At the ML-r2SCAN level, Si as a dilute alloying solute in β-W shows an enthalpy of dissolution of the solute from its elemental form of 0.19 eV.